Estimated by a model fitted to DFT

Q: What does estimated r2SCAN+rVV10 give for InTe (110) [Fm-3m]/Nb$_3$Sn (110) [Pm-3n]?
A: The ideal work of separation is 2.74 J m⁻².

Q: What does estimated r2SCAN+rVV10 give for RuAl (110) bonded to LiF (001) (remark: this method failed a lab check: a work of adhesion's change between two substrates)?
A: The ideal work of separation is 0.35 J m⁻².

Q: What does estimated r2SCAN+rVV10 give for TaN (10-10) [P-6m2]/Al$_4$CO$_4$ (010) [Cmc2$_1$] (remark: this method failed a lab check: work of separation)?
A: The ideal work of separation is 1.26 J m⁻².

Q: What does estimated r2SCAN+rVV10 give for TiAl (101) bonded to WSi$_2$ (001) (remark: this method has passed no lab check, and failed one on pairs that react)?
A: The ideal work of separation is 3.61 J m⁻².

Task: estimate the estimated r2SCAN+rVV10 result for ScAl$_3$ (110) [Pm-3m]/CdSiAs$_2$ (101) [I-42d] (remark: this method failed a lab check: work of separation).
Answer: ideal work of separation 1.36 J m⁻²

Task: estimate the estimated r2SCAN+rVV10 result for Rh (111) [Fm-3m]/Ta$_3$B$_2$ (111) [P4/mbm].
Answer: ideal work of separation 5.37 J m⁻²

Q: What does estimated r2SCAN+rVV10 give for Te (10-10) [P3$_1$21]/ZnGeP$_2$ (110) [I-42d]?
A: The ideal work of separation is 0.55 J m⁻².

Task: estimate the estimated r2SCAN+rVV10 result for Cs$_2$SnCl$_6$ (100) [Fm-3m]/TaON (100) [P2$_1$/c].
Answer: ideal work of separation 0.31 J m⁻²

Q: What does estimated r2SCAN+rVV10 give for CaAg (010) [Cmcm]/Ti (10-11) [P6$_3$/mmc]?
A: The ideal work of separation is 1.99 J m⁻².

Task: estimate the estimated r2SCAN+rVV10 result for SiC$_2$N$_4$ (110) [Pn-3m]/NaF (100) [Fm-3m].
Answer: ideal work of separation 0.1 J m⁻²

Q: What does estimated r2SCAN+rVV10 give for BaNb$_4$O$_6$ (001) [P4/mmm]/NbN (10-10) [P-6m2]?
A: The ideal work of separation is 2.29 J m⁻².

Q: What does estimated r2SCAN+rVV10 give for LiTl (100) [Pm-3m]/Pt$_2$Si (101) [I4/mmm]?
A: The ideal work of separation is 2.43 J m⁻².

Q: What does estimated r2SCAN+rVV10 give for TbAs (100) [Fm-3m]/NbN (10-10) [P-6m2]?
A: The ideal work of separation is 1.35 J m⁻².

Task: estimate the estimated r2SCAN+rVV10 result for Fe (100) [Im-3m]/Os (0001) [P6$_3$/mmc].
Answer: ideal work of separation 5.03 J m⁻²

Q: What does estimated r2SCAN+rVV10 give for Ta (110) [Im-3m]/LaPt$_2$ (111) [Fd-3m]?
A: The ideal work of separation is 3.44 J m⁻².

Task: estimate the estimated r2SCAN+rVV10 result for I4/mcm Mo5Si3(110) on P4/nmm Ba2OTe(001) (remark: this method failed a lab check: work of separation).
Answer: ideal work of separation 0.82 J m⁻²